Estimated by a model fitted to DFT

Q: What does ML-estimated HSE06 give for interstitial C next to interstitial Cu in monoclinic HfO2 (P21/c)?
A: The binding energy (positive if they attract) (C_i(-2) + Cu_i(+1) → C_i–Cu_i(-1)) is 1.5 eV.